Surrogate-model predictions

Task: estimate the surrogate HSE06 result for a complex of a germanium substitutional on silicon and a vanadium substitutional on carbon in 3C-silicon carbide.
Answer: binding energy (Ge_Si× + vanadium_C•• ⇌ (Ge_Si–vanadium_C)••, energy cost of separating the pair) 0.18 eV

Task: estimate the surrogate HSE06 result for Li at a site normally held by Ga and an empty As lattice site on neighbouring sites in zinc-blende GaAs.
Answer: neutral complex dissociation energy 2.21 eV

Task: estimate the ML-HSE06 result for a Ta_Si substitution beside a Fe atom occupying a Si site in orthorhombic Si2N2O.
Answer: binding energy (positive if they attract) (Fe_Si(-1) + Ta_Si(0) → Fe_Si–Ta_Si(-1)) 1.52 eV

Task: estimate the ML-estimated HSE06 result for the Cl_O-K_Hf complex in HfSiO4 in I41/amd.
Answer: energy released by the reaction Cl_O(+1) + K_Hf(-3) → Cl_O–K_Hf(-2) 1.72 eV

Task: estimate the ML-estimated HSE06 result for a magnesium substitutional on hafnium next to interstitial vanadium in monoclinic HfO2 in P21/c.
Answer: E_b for neutral pair from neutral constituents (energy cost of separating the pair) 6.48 eV

Task: estimate the estimated HSE06 result for the first-neighbour pair formed by the Ga-on-Al substitution and the Sr_Al substitutional defect in α-Al2O3 in R-3c.
Answer: complex binding energy for total charge -1 0.06 eV

Task: estimate the ML-predicted HSE06 result for a vacancy left by a missing Hf atom with Cd at a site normally held by Zr as its nearest neighbour in HfZrO4 in Pc (an ordered alloy).
Answer: fixed-charge binding energy for Cd_Zr(-2) + v_Hf(0) → Cd_Zr–v_Hf(-2) 0.68 eV

Q: What does surrogate HSE06 give for carbon on the lanthanum site next to an extra, interstitial carbon atom in hexagonal La2O3 in P-3m1?
A: The complex binding energy, C_La(+1) + C_i(+2) → C_La–C_i(+3) is 2.84 eV.